Surrogate-model predictions

ML-r2SCAN+rVV10 gives β-Li3Sb(111) on an orthorhombic KO(111) substrate a work per unit area to separate the interface into two free surfaces of 0.84 J m⁻². ML-r2SCAN+rVV10 predicts that zircon-type ThSiO4(110) on an orthorhombic ZnSiN2(100) substrate has a work per unit area to separate the interface into two free surfaces of 1.3 J m⁻². ML-r2SCAN+rVV10 predicts that Pb(001) in contact with ZnTiO3(0001) (remark: this method failed a lab check: a work of adhesion's change between two substrates) has a reversible work per unit area to separate the interface into two free surfaces of 0.59 J m⁻². ML-r2SCAN+rVV10 predicts that P63/mmc NiAs(10-11) on P63/mmc Ti(10-10) has a work per unit area to separate the interface into two free surfaces of 4.13 J m⁻².